Values estimated by a neural network for materials that may not exist

[ML-r2SCAN+rVV10] O26H16N2S2 [Pmmm]: energy separation between the two highest valence bands = 0.003 eV
[ML-r²SCAN] K2RbLi3Tl3F15 [P-1]: energy separation between the two highest valence bands = 0.001 eV
[ML-r2SCAN+rVV10] Cs6ZnAgP3 [P63/mmc]: energy separation between the two highest valence bands = 0.005 eV
[ML-r²SCAN] AgCe2Li3Se6 [C2/m]: energy separation between the two highest valence bands = 0.141 eV
[ML-r²SCAN] BaTi(AsO4)2 [C2/m]: energy separation between the two highest valence bands = 0.092 eV
[ML-r²SCAN] Sr2O2H2ICl [P3m1]: energy separation between the two highest valence bands = 0.001 eV
[ML-r2SCAN+rVV10] BiS2 (bismuth disulfide) [Cm]: energy separation between the two highest valence bands = 0.235 eV
[ML-r²SCAN] CsRuC2O6 [C2/c]: energy separation between the two highest valence bands = 0.006 eV
[ML-r2SCAN+rVV10] ThLaN2Br [P21/m]: energy separation between the two highest valence bands = 0.231 eV
[ML-r²SCAN] Ba2TeO5 [Cmcm]: energy separation between the two highest valence bands = 0.008 eV
[ML-r2SCAN+rVV10] SO2I2 [Fdd2]: energy separation between the two highest valence bands = 0.005 eV
[ML-r2SCAN+rVV10] CsGe2SiS10 [Pc]: energy separation between the two highest valence bands = 0.003 eV
[ML-r²SCAN] Sb3Br2ClO6 [P3m1]: energy separation between the two highest valence bands = 0.007 eV
[ML-r²SCAN] PaCeSbN2 [I4mm]: energy separation between the two highest valence bands = 0.052 eV
[ML-r²SCAN] KTlP2S6 [P21/m]: energy separation between the two highest valence bands = 0.004 eV
[ML-r2SCAN+rVV10] Ag15In4Li5Se16 [P1]: energy separation between the two highest valence bands = 0.020 eV
[ML-r2SCAN+rVV10] SbHI6 [P-1]: energy separation between the two highest valence bands = 0.092 eV
[ML-r2SCAN+rVV10] C2H10Cl2Zn2Pt [P4/mnc]: energy separation between the two highest valence bands = 0.004 eV
[ML-r2SCAN+rVV10] C12H8Cu2N4S3 [P2/c]: energy separation between the two highest valence bands = 0.001 eV
[ML-r2SCAN+rVV10] Ge12H11CdCl2N5O3 [P-1]: energy separation between the two highest valence bands = 0.080 eV
[ML-r2SCAN+rVV10] TlNa8CsBr10 [C2/m]: energy separation between the two highest valence bands = 0.886 eV
[ML-r2SCAN+rVV10] SnTl4S4 [Cc]: energy separation between the two highest valence bands = 0.009 eV
[ML-r2SCAN+rVV10] CaKSeBr [R3m]: energy separation between the two highest valence bands = 0.000 eV
[ML-r²SCAN] TiHf2Mg3N6 [C2/m]: energy separation between the two highest valence bands = 0.002 eV
[ML-r²SCAN] Pr2GeO4CN2 [P-1]: energy separation between the two highest valence bands = 0.105 eV
[ML-r2SCAN+rVV10] Cu3CaBa4Cl13 [Pna21]: energy separation between the two highest valence bands = 0.000 eV
[ML-r²SCAN] TiLi2K2SiS5 [Pma2]: energy separation between the two highest valence bands = 0.020 eV
[ML-r2SCAN+rVV10] Sn2MgAg2Cl8 [Pnn2]: energy separation between the two highest valence bands = 0.005 eV
[ML-r²SCAN] Pb2Fr3F7 [I4/mmm]: energy separation between the two highest valence bands = 0.578 eV
[ML-r²SCAN] Ga5Y3Dy2O15 [Cm]: energy separation between the two highest valence bands = 0.015 eV
[ML-r²SCAN] Ca2As2O7 [Imma]: energy separation between the two highest valence bands = 0.060 eV
[ML-r2SCAN+rVV10] RbLaCdS3 [R-3]: energy separation between the two highest valence bands = 0.000 eV